SrCa7TiGa16Ge7 (Pmm2) | ML-r²SCAN | reflectance trough wavelength: 508 nm
Fe<sub>4</sub>Ni<sub>8</sub>Ru<sub>3</sub>Mg (No. 221) | ML-r²SCAN | spontaneous magnetization: 1.318 T
Ca4Al3B4AuO16 (Pmmn), at 300 K | ML-r²SCAN | percent of lattice heat conduction due to interband phonon tunneling: 12.0
Y<sub>3</sub>Co<sub>13</sub>B<sub>2</sub> (No. 191) | ML-r²SCAN | resistivity scaling figure of merit ρλ for the best axis: 14.6 ×10⁻¹⁶ Ω m²
La2AlGe (Amm2) | ML-r²SCAN | lowest plasma frequency ω<sub>p</sub>: 1.45 eV
CaSc<sub>8</sub>Zn<sub>8</sub>Cu<sub>8</sub>Pd<sub>7</sub> (No. 119) | ML-r²SCAN | intensity reflection coefficient at 633 nm: 57.8 %
SrHgInSe<sub>3</sub> (No. 11), temp. 300 K | ML-r²SCAN+rVV10 | lattice contribution to the thermal diffusivity: 0.46 mm²/s
Pt<sub>5</sub>AlMo<sub>4</sub> (No. 123) | ML-r²SCAN | C<sub>66</sub>: 84.6 GPa
NaGaSi (No. 12) | ML-r²SCAN | lowest bare plasma energy over all polarisations: 1.40 eV
Ba<sub>14</sub>ZnPd<sub>10</sub>Se<sub>14</sub>O<sub>21</sub> (No. 4), temp. 300 K | ML-r²SCAN | heat-capacity-weighted anharmonic linewidth-to-frequency ratio in percent: 2.87
Nb<sub>2</sub>V<sub>4</sub>C<sub>3</sub>P<sub>3</sub> (No. 15) | ML-r²SCAN | intensity reflection coefficient at 650 nm: 53.6 %
MnNiGe<sub>4</sub> (No. 10) | ML-r²SCAN+rVV10 | C<sub>13</sub>: 48 GPa
MgTiIrGa (No. 216) | ML-r²SCAN | largest phonon frequency in the Brillouin zone: 354 cm^-1
C<sub>19</sub>H<sub>12</sub>BrN (No. 2) | ML-r²SCAN+rVV10 shifted to the HSE06 gap | α at 589 nm (direct transitions only): 0.0 per μm
Ba2Sr2Ca3 (R-3m) | ML-r²SCAN | negative ratio of transverse to axial strain: 0.277
NH<sub>4</sub>Rb<sub>4</sub>Mn<sub>2</sub>Cl<sub>9</sub> (No. 119) | ML-r²SCAN+rVV10 | energy separation to the next valence band of the same spin: 0.018 eV